Surrogate-model predictions:

Crystal & Symmetry & Case & Theory & Remark & Result \\
\hline
NaGaSnO$_4$ & Pnma, orthorhombic & - & ML-r2SCAN meta-GGA & - & bulk modulus B 146 GPa \\
SbCoAs$_2$ & I-42d, tetragonal & - & ML-DD-r²SCANH with spin-orbit coupling & - & predicted VBM–CBM gap 0.30 eV \\
InAs$_{0.875}$Sb$_{0.125}$–In$_{0.1875}$Al$_{0.8125}$As heterointerface on GaSb(001) & - & - & ML-HSE06 + spin-orbit coupling & this method failed a lab check & conduction-band offset (In$_{0.1875}$Al$_{0.8125}$As minus InAs$_{0.875}$Sb$_{0.125}$) 0.91 eV \\
Er$_8$Os$_5$Cu$_3$ & P4/mmm, tetragonal & - & ML-r2SCAN meta-GGA & - & G 54 GPa \\
La$_2$ScHfN$_4$ & Imma, orthorhombic & - & ML-r2SCAN meta-GGA & - & predicted VBM–CBM gap 0.00 eV \\
Y$_2$Be$_2$SiO$_7$ & P-42$_1$m, tetragonal & - & ML-r2SCAN meta-GGA & - & electronic contribution to the dielectric constant from r2SCAN 3.39 \\
Ca10Ta8Ti2GeO36 & P-1 & - & ML-r2SCAN meta-GGA & - & predicted VBM–CBM gap 3.36 eV \\
K$_4$Hf$_2$Si$_3$O$_{12}$ & R-3c, rhombohedral & - & ML-r2SCAN meta-GGA & without LO-TO splitting & highest-frequency Γ mode without LO–TO splitting 1080 cm^-1 \\
SiC & R3m, rhombohedral & Si-site Ga (GaSi) & ML-r²SCAN with HSE06 band edges & further charges may be stable & transition level ε(0/−1) measured from the VBM 0.38 eV \\
a-SiO$_2$/a-HfO$_2$ (oxide layer: 50% Al + 50% Tm) & - & - & ML-r2SCAN meta-GGA & a learned potential made the glass; this method failed a lab check; the HfO2 is largely crystalline & Vth change -0.090 V \\
melt-quenched amorphous 58PbO-32WO$_3$-10BaO (mol%) & - & - & ML-r²SCAN+rVV10 & a learned potential made the glass & density (d) 7.53 g/cm³ \\
(110)-oriented CeTiGe surface & I4/mmm, tetragonal & - & ML-r2SCAN meta-GGA & - & WF 3.08 eV \\
Ra$_6$ThO$_8$ & Fm-3m, cubic & - & ML-r²SCAN+rVV10 & - & predicted VBM–CBM gap 2.62 eV \\
HfSiO$_4$ covered by AlBe & - & - & ML-r2SCAN meta-GGA & a learned potential made the glass & work of adhesion W$_{ad}$ for rigid separation 1.56 J/m2 \\
SrAg$_8$In$_3$ & R3m, rhombohedral & - & ML-r2SCAN meta-GGA & - & plasma frequency 4.54 eV \\
β-Ga$_2$O$_3$(100) covered by RhGa & - & - & ML-r²SCAN with HSE06 band edges & this method failed a lab check & electron injection barrier 0.52 eV \\
ordered Zr$_{0.5}$Ti$_{0.5}$Te$_3$ & Pm, monoclinic & - & ML-r²SCAN+rVV10 & - & bulk modulus B 30.7 GPa \\
NaCl-type ThP(100) grown on monoclinic BiSe$_2$(100) & - & - & ML-r²SCAN+rVV10 & this method failed a lab check & interfacial work of separation 1.68 J/m2 \\
Rb2Mn3Se4 & Ibam & at 300 K & ML-r²SCAN+rVV10 & - & lattice thermal conductivity without isotope scattering 1.36 W/(m·K) \\
cubic Pd$_{13}$Te$_3$(110)/half-Heusler YPtSb(100) & - & - & ML-r²SCAN+rVV10 with HSE06 band edges & this method failed a lab check & electron injection barrier 0.72 eV \\
tetragonal Sr$_2$ZnN$_2$(001)/trigonal Pr$_2$O$_2$Se(0001) interface & - & - & ML-r²SCAN+rVV10 with HSE06 band edges & 4f levels left out & valence-band offset (Sr$_2$ZnN$_2$ minus Pr$_2$O$_2$Se) 0.71 eV \\
Nb3GaN & Cmcm & - & ML-r2SCAN meta-GGA & - & heat of formation -0.79 eV atom⁻¹ \\
Ca$_3$Be$_2$Nb$_3$V$_3$Ir$_6$Ru & R3m, rhombohedral & - & ML-r2SCAN meta-GGA & - & plasma frequency 2.34 eV \\
tetragonal Ga$_2$AsP(001) [zincblende (100)] grown on hexagonal VB$_2$(10-11) & - & - & ML-r²SCAN+rVV10 & this method failed a lab check & interfacial work of separation 1.60 J/m2 \\